Learned estimates of DFT results for known or invented materials (not simulated directly):

| Crystal | Symmetry | Method | Intraband plasma frequency [eV] |
|---|---|---|---|
| SrIn<sub>4</sub>As<sub>2</sub> | No. 136 | ML-r²SCAN | 3.5 |
| CuSe (copper(II) selenide) | No. 146 | ML-r²SCAN | 2.6 |